Estimated by a model fitted to DFT

Q: What does ML-estimated HSE06 hybrid DFT give for a pair made of Ca incorporated on the C sublattice and N incorporated on the C sublattice in 4H-silicon carbide (space group P63mc)?
A: The binding energy (positive if they attract) (Ca_C(-2) + N_C(+1) → Ca_C–N_C(-1)) is 1.36 eV.